Learned estimates of DFT results (not calculations):

With ML-r²SCAN+rVV10, we obtain for C24H32N4O6 (P-1) a hole effective mass of 9.5 m_e.
With ML-r²SCAN+rVV10, we obtain for Cs2KH3 (Immm) a hole effective mass of 0.92 m_e.
With ML-r²SCAN+rVV10, we obtain for Ga2YPuS4 (P2/m) a hole effective mass of 0.63 m_e.
Calculations on BaCaAl4O8 (P-31m) with ML-DFT-r2SCAN yield a hole effective mass of 4.3 m_e.
With ML-r²SCAN+U, we obtain for Fe3O2F5 (P21/c) a hole effective mass of 4.8 m_e.
With ML-r²SCAN+rVV10, we obtain for C16H16ZnN2O3 (P-1) a hole effective mass of 9.5 m_e.
With ML-r²SCAN+rVV10, we obtain for C14H15BrO3 (C2/m) a hole effective mass of 8.4 m_e.
With ML-r²SCAN+rVV10, we obtain for ordered KI0.5Cl0.5 (R-3m) a hole effective mass of 2.63 m_e.
With ML-r²SCAN+rVV10, we obtain for La2(Te2O4)(SO4)2 (P2_1/c) a hole effective mass of 6.9 m_e.
Calculations on Na2YAlS5 (Cmc21) with ML-DFT-r2SCAN yield a hole effective mass of 1.61 m_e.
Calculations on BaSrGeO4 (P2_1/m) with ML-DFT-r2SCAN yield a hole effective mass of 4.4 m_e.
Calculations on Sr2Fe(OH)6 (P2_1/c) with ML-r²SCAN+U yield a hole effective mass of 29.5 m_e.